amorphous Hf<sub>0.9</sub>Zr<sub>0.1</sub>O<sub>0.62</sub>N<sub>0.92</sub>; ML-r²SCAN (remark: a learned potential made the glass); total dielectric constant (electronic + ionic) 26
Tb25Y3Zr2N12O8 (space group R-3m); ML-r²SCAN (remark: 4f levels left out); predicted electronic band gap 0.0 eV
ScAlO<sub>3</sub> (scandium aluminate) (space group Pnma, #62), hafnium substituting for scandium (HfSc); ML-r²SCAN with HSE06 band edges (remark: further charges may be stable); ε(1+/0) − E<sub>v</sub> 6.0 eV
La<sub>3</sub>YMg<sub>4</sub> (space group P4/mmm, #123); ML-r²SCAN; predicted electronic band gap 0.0 eV